Rough figures, taken from calculations and perturbed at random

4H-SiC, phosphorus substituting for carbon beside boron at a silicon site by approximate HSE06 (remark: B_Si–P_C(0) can rearrange into a lower defect) => energy lowering upon pairing, B_Si(-1) + P_C(+1) → B_Si–P_C(0) 1.59 eV